Surrogate-model predictions

β-silicon nitride, substitutional beryllium on the silicon site adjacent to substitutional gallium on the nitrogen site (Be_{Si}–Ga_{N}) / ML-estimated HSE06 (remark: shallow levels aren't counted) / triple donor level (3+/2+) below E_c 5.34 eV